Rb2Re3S6 (space group C2/c) by ML-r²SCAN => formation energy -1.0 eV/atom
Au3Ru4Sn4 (space group I-43m) by ML-r²SCAN => formation energy 0.0 eV/atom
a-As48Si14Te38 by ML-r2SCAN+D3 (remark: a learned potential made the glass) => formation energy 0.1 eV/atom
K2Sn3 (space group C2/c) by ML-r²SCAN => formation energy -0.3 eV/atom
AgMg(110) in contact with BeAl2O4(100) by ML-r2SCAN+rVV10 (remark: this method failed a lab check) => work of separation 1.7 J/m²
BiMgVO5 (space group P21/c), interstitial H by ML-HSE (remark: further charges may be stable) => transition level above valence band (+1/0) 2.9 eV
Sc (space group Fm-3m), isolated Ba solute atom by ML-r²SCAN => heat of solution from its element 2.0 eV
a-Sb24Ge16Al23Te37 by ML-HSE (remark: a learned potential made the glass) => predicted gap without tail states 1.6 eV
β-(Al0.375Ga0.625)2O3/β-(Al0.75Ga0.25)2O3 heterojunction on a (010) β-Al0.75In0.25GaO3 substrate by an ML model of a dielectric-dependent hybrid + spin-orbit coupling (remark: this method failed a lab check) => electron barrier from the first layer into the second 0.7 eV
Ti3B20O6N20 (space group P1) by ML-HSE => electronic permittivity 4.4
Sn6Sc5 (space group Immm) by ML-r²SCAN => predicted band gap 0.0 eV
AgSe (space group Pbca) by ML-r²SCAN (remark: without LO-TO splitting) => highest zone-center phonon frequency 217 cm-1
SrGeTeO6 (space group P-31c) by ML-r²SCAN (remark: without LO-TO splitting) => highest zone-center phonon frequency 732 cm-1
Re impurity in Cu at T = 500 K by ML-r²SCAN => free energy of segregation to grain boundaries -0.3 eV
YV6In6Cu13Pd12 (space group C2/m) by ML-r²SCAN (remark: without LO-TO splitting) => highest zone-center phonon frequency 267 cm-1
CaCoO2 (space group Cmcm), Co diffusion via vacancies, ion charge: 2, path: the easiest by ML-r2SCAN on a learned potential's paths => migration barrier 1.3 eV
Hf2Ga3/4H-SiC(000-1) interface by ML-r²SCAN => interface energy 1.7 J/m²
NaFePt2(121) surface (space group Pnma) by ML-r²SCAN => surface energy 1.1 J/m2
amorphous Mo31W47Ta22 alloy by ML-r²SCAN (remark: a learned potential made the glass) => formation energy 0.3 eV/atom
a-Si83Ta17 (2.456 g/cc) by ML-r²SCAN (remark: a learned potential made the glass) => static dielectric constant 19
Ge3N4 (space group P31c) by ML-r²SCAN => mean lattice thermal conductivity with one isotope of each element at 300 K by the Boltzmann equation in r2SCAN 52 W/(m K)
KSrLiZrF8 (space group P-1) by ML-r²SCAN => predicted band gap 7.1 eV
LaNiPdGa (space group P-6m2) by ML-r²SCAN => plasma frequency 4.7 eV
MnRhAsO6 (space group P42nm) by ML-r2SCAN+U => hole mass 3 m_e